Estimates, from a fitted model

# ML-estimated lattice part of the thermal conductivity [W/mK]; ML-estimated temperature of fusion [K]; ML-estimated Debye temperature [K]; ML-estimated Young's modulus [GPa]; ML-estimated enthalpy of formation [eV/at.]
Sc2CoSe4: 3.63 1557 268 75 -1.43
Al2Dy4S: 2.58 1588 262 110 -0.87
RhFeAs2: 5.4 1298 360 200 -0.36
La3NaGeO7: 1.33 1973 392 130 -3.16
Os0.9Zn0.1Ga3 (P42/mnm): 2.95 1281 337 170 -0.27
Fe2.6Ni0.4P: 4.73 1344 403 190 -0.37
ErAsGe: 3.99 1621 286 120 -0.95
Cd2PtNd: 2.19 1382 194 90 -0.69